Estimates, from a fitted model

For each compound: ML-estimated volume per atom [Å³]; ML-estimated formation enthalpy [eV/atom]
AsEuH5O7P: 11.03, -1.81
Ca2CdO6Se: 12.73, -2.13
V2P2O7: 10.91, -2.54
O13S2Y2Zr2: 12.79, -2.97
Cs2CuF4: 20.0, -2.57
KZr2F7: 14.55, -3.64
Ca-Cu-Ir-Pt compound Ca4Cu2Ir2Pt: 20.8, -0.45
yttrium zinc germanide Y4Zn5Ge6: 19.37, -0.62
Rb2Ho4Cu4S9: 21.6, -1.63
Ba4Tl2PtN4: 24.1, -0.59
K3CoBr5: 32.3, -1.60
V0.7FeP0.3O4 (Cmcm): 11.88, -2.13
Na3EuSi3H2O10: 12.30, -2.68
potassium copper sulfide K2Cu3S4: 20.7, -0.67
chromium phosphide Cr4P3: 12.76, -0.53
Rb-Mg compound RbMg: 49.1, 0.06